Surrogate-model predictions

compound & functional & remark & result \\
\hline
P-3m1 SiTe2(0001) on I4/mmm Sr3Ti2O7(001) & ML-predicted r2SCAN+rVV10 & this method failed a lab check: work of separation & work of interfacial separation 0.4 J m⁻² \\
Bi2Ru2O7(100) [Fd-3m]/Cu3Au(100) [Pm-3m] & ML-predicted r2SCAN+rVV10 & - & work of interfacial separation 1.85 J m⁻² \\
WSi2(001) [I4/mmm]/Rb2SnCl6(100) [Fm-3m] & ML-predicted r2SCAN+rVV10 & this method failed a lab check: work of separation & work of interfacial separation 0.29 J m⁻² \\
HfH2(112) [I4/mmm]/Be(10-10) [P63/mmc] & ML-predicted r2SCAN+rVV10 & - & work of interfacial separation 2.7 J m⁻² \\
Ni2Si(001) [Pnma]/RbAlF4(100) [P4/mbm] & ML-predicted r2SCAN+rVV10 & this method failed a lab check: work of separation & work of interfacial separation 0.48 J m⁻² \\
Ag(001) bonded to Al2O3(11−20) (corundum structure) & ML-predicted r2SCAN+rVV10 & this method failed a lab check: a work of adhesion's change between two substrates & work of separation (WoS) 0.85 J m⁻² \\
MnIr(112) [P4/mmm]/Ir3Si(001) [I4/mcm] & ML-predicted r2SCAN+rVV10 & - & work of interfacial separation 4.86 J m⁻² \\
Ca4As2O(101) [I4/mmm]/Bi2Te3(0001) [R-3m] & ML-predicted r2SCAN+rVV10 & - & work of interfacial separation 0.64 J m⁻² \\
Au(100) [Fm-3m]/Cr3Si(100) [Pm-3n] & ML-predicted r2SCAN+rVV10 & - & work of interfacial separation 3.02 J m⁻² \\
Pm-3m ZrRu(100) on P-421c Pd4S(001) & ML-predicted r2SCAN+rVV10 & - & work of interfacial separation 5.05 J m⁻² \\
BiI3(0001) [R-3]/HfS2(0001) [P-3m1] & ML-predicted r2SCAN+rVV10 & - & work of interfacial separation 0.2 J m⁻² \\
BaAg2(011) [Imma]/NbP(001) [I41md] & ML-predicted r2SCAN+rVV10 & - & work of interfacial separation 1.91 J m⁻² \\
CuTe(001) [Pmmn]/ZrCl2(0001) [R3m] & ML-predicted r2SCAN+rVV10 & this method failed a lab check: work of separation & work of interfacial separation 0.24 J m⁻² \\
Sr(111) bonded to ZrO2(101) (tetragonal zirconia structure) & ML-predicted r2SCAN+rVV10 & this method failed a lab check: a work of adhesion's change between two substrates & work of separation (WoS) 0.94 J m⁻² \\
Sr2Si(100) [Pnma]/AlGaN2(010) [Pmc21] [wurtzite (10-10)] & ML-predicted r2SCAN+rVV10 & - & work of interfacial separation 1.58 J m⁻² \\
ZrTe(11-20) [P-6m2]/YB4(110) [P4/mbm] & ML-predicted r2SCAN+rVV10 & - & work of interfacial separation 2.24 J m⁻² \\
LiAlSi(100) [F-43m]/BaTiO3(100) [P4mm] & ML-predicted r2SCAN+rVV10 & - & work of interfacial separation 2.19 J m⁻² \\
P6/mmm LaGa2(10-12) on Fm-3m Rh2P(100) & ML-predicted r2SCAN+rVV10 & - & work of interfacial separation 3.67 J m⁻² \\
PrMg(100) [Pm-3m]/NbRuSb(100) [F-43m] & ML-predicted r2SCAN+rVV10 & this method failed a lab check: work of separation & work of interfacial separation 2.56 J m⁻² \\
Ta2GaC(0001) [P63/mmc]/K3Bi(10-10) [P63/mmc] & ML-predicted r2SCAN+rVV10 & this method failed a lab check: work of separation & work of interfacial separation 1.16 J m⁻² \\
Pd(100) [Fm-3m]/CuSe2(001) [Pnnm] & ML-predicted r2SCAN+rVV10 & - & work of interfacial separation 2.64 J m⁻² \\
Ni(100) [Fm-3m]/ZnSnSb2(110) [I-42d] & ML-predicted r2SCAN+rVV10 & this method failed a lab check: work of separation & work of interfacial separation 2.53 J m⁻² \\
Ga(010) bonded to Mo2N(001) (anti-anatase type) & ML-predicted r2SCAN+rVV10 & this method has passed no lab check, and failed one on pairs that react & work of separation (WoS) 2.48 J m⁻² \\
Ag(111) bonded to C(110) (diamond structure) & ML-predicted r2SCAN+rVV10 & this method failed its lab check & work of separation (WoS) 1.99 J m⁻² \\